TlSbO₄ in C2/c, native antimony interstitial (Sbᵢ) by ML-DFT-HSE06 (remark: further charges may be stable) -> acceptor level (0/−) above E_v 2.45 eV
RbHgAsO4 in P1 by ML-DFT-r2SCAN -> shear modulus 13.1 GPa
Au₂SiSe₃ in C2/c, (111̄) surface by ML-DFT-r2SCAN -> ionisation energy 5.79 eV
amorphous La0.8Si0.2O1.6 on InGaP2 by ML-r2SCAN with hybrid band edges (remark: a learned potential made the glass; this method failed a lab check) -> conduction band discontinuity (La₀.₈Si₀.₂O₁.₆ minus InGaP₂) 2.21 eV